Properties predicted by machine learning for possibly hypothetical materials (not simulated directly)

When Th2TlCs3Te6 (space group C2/m) is calculated with ML-r2SCAN+rVV10, the effective mass of electrons is 0.85 mₑ.

We ran ML-r2SCAN on the (21-31) surface of V2SiGeSb2Rh2 (space group P-6m2) and found that its work function φ is 4.53 eV.

When the Pd2Si/InP(001) metal-semiconductor junction is calculated with ML-r2SCAN, the γ_int is 0.89 J/m2.

When monolayer ZrSe2 on IrTe2 is calculated with ML-r2SCAN+rVV10 with HSE06 band edges (remark: this method failed a lab check), the electron barrier height is 0.26 eV.

When the (100) surface of WNa5SbS8 (space group P-4) (from the bulk band edges) is calculated with ML-r2SCAN+rVV10, the ionization potential (IP) is 5.99 eV.

When Pt6Co12In2Al15 (space group Pmmm) is calculated with ML-r2SCAN, the shear modulus μ is 91 GPa.

We ran ML-r2SCAN on the (110) surface of CuRhY4 (space group P4/mmm) and found that its r²SCAN adsorption energy of H is -1.03 eV.

When monolayer BiOBr on Ta2Se is calculated with ML-r2SCAN+rVV10 with HSE06 band edges (remark: this method failed a lab check), the electron barrier height is -0.41 eV.